compound & space group & functional & magnitude of the conduction-band spin splitting [meV] \\
\hline
monoclinic Sr4Y6Se13 & P2_1/m, #11 & ML-r2SCAN+SOC & 0.0 \\
triclinic (NH4)4(HTeOCl3)(HTeCrO5Cl3)(CrO4) & P1, #1 & ML-r2SCAN+SOC & 9.1 \\
monoclinic Bi(TeO3)F & P2_1/m, #11 & ML-r2SCAN+SOC & 0.0 \\
CsNa2TeBr & Cmcm & ML-r2SCAN+SOC & 0.0 \\
monoclinic C6H14I4O4S & C2/c, #15 & ML-r2SCAN+SOC & 0.0 \\
orthorhombic FrLi8Ga3P6 & Pnma, #62 & ML-r2SCAN+SOC & 0.0 \\
MgRu5O11 & Pnma & ML-r2SCAN+SOC & 0.0 \\
monoclinic Pb16H36Cu2N8O8 & P2_1, #4 & ML-r2SCAN+SOC & 26.8 \\
rhombohedral SrCr2As2O7 & R32, #155 & ML-r2SCAN+SOC & 0.2 \\
tetragonal Na2LiAsS4 & I-4, #82 & ML-r2SCAN+SOC & 0.0 \\
monoclinic LaGeF7 & P2_1/c, #14 & ML-r2SCAN+SOC & 0.0 \\
monoclinic barium dititanate (BaTi2O5) & C2, #5 & ML-r2SCAN+SOC & 0.0 \\
Rb2LiBiAs2 & Cmce & ML-r2SCAN+SOC & 0.0 \\
rhombohedral Rb3Lu(SeH)6 & R-3c, #167 & ML-r2SCAN+SOC & 0.0 \\
monoclinic Be2Si5N8 & P2_1, #4 & ML-r2SCAN+SOC & 0.0 \\
monoclinic Ta4SeN4O3 & Cm, #8 & ML-r2SCAN+SOC & 4.8 \\
Sr-hardystonite (strontium zinc silicate) & - & ML-r2SCAN+SOC & 0.0 \\
triclinic GaGe2H3S & P-1, #2 & ML-r2SCAN+SOC & 0.0 \\
orthorhombic CaCdF4 & Cmc2_1, #36 & ML-r2SCAN+SOC & 0.0 \\
SrZnF4 & Cmc21 & ML-r2SCAN+SOC & 0.0 \\
orthorhombic Ba3BiO3Cl3 & Pnma, #62 & ML-r2SCAN+SOC & 0.0 \\
monoclinic AgPaSiO5 & C2/c, #15 & ML-r2SCAN+SOC & 0.0 \\
orthorhombic ordered Cs0.75K0.25Br & Cmmm, #65 & ML-r2SCAN+SOC & 0.0 \\
orthorhombic ordered ZnSe0.75S0.25 & Pmn2_1, #31 & ML-r2SCAN+SOC & 0.0 \\